Crystal & Symmetry & Theory & Real part of the dielectric function at 633 nm \\
\hline
Ni2ScN & Fm-3m & ML-r²SCAN & 3.8 \\